At the ML-HSE06 level, NaH18C10N7 (C222_1) shows a predicted band-gap energy of 5.7 eV.
At the ML-HSE06 level, Sb2S9 (P-1) shows a predicted band-gap energy of 2.5 eV.
At the ML-HSE06 level, Rb2PdO2 (Immm) shows a predicted band-gap energy of 3.1 eV.
At the ML-HSE06 level, ordered Cs0.5Na0.5BaSb (F-43m) shows a predicted band-gap energy of 1.6 eV.
According to ML-HSE06, InAl4Sb5 (I-4) has a predicted band-gap energy of 1.7 eV.
At the ML-HSE06+D3 level, KMgInAs2 (Pnma) shows a predicted band-gap energy of 1.1 eV.
According to ML-HSE06, BaPaCuO10 (I-4) has a predicted band-gap energy of 2.6 eV.
According to ML-HSE06, Cr(N2H5)2(SO4)2 (P-1) has a predicted band-gap energy of 4.2 eV.
According to ML-HSE06, CaVWO6 (P3221) has a predicted band-gap energy of 2.7 eV.
According to ML-HSE06, K2Pu2Br5Cl4 (P2_1) has a predicted band-gap energy of 0.9 eV.
At the ML-HSE06 level, VMoTh6 (Fm-3m) shows a predicted band-gap energy of 0.0 eV.
At the ML-HSE06 level, Ni2TiGe (Cmcm) shows a predicted band-gap energy of 0.0 eV.
According to ML-HSE06, GeSb (Pnnm) has a predicted band-gap energy of 0.6 eV.
At the ML-HSE06 level, CaCuMgVSe4 (P-1) shows a predicted band-gap energy of 1.0 eV.
According to ML-HSE06, ordered SrTe0.5Se0.5 (R-3m) has a predicted band-gap energy of 2.5 eV.
At the ML-HSE06 level, AcGaMoO6 (P312) shows a predicted band-gap energy of 3.3 eV.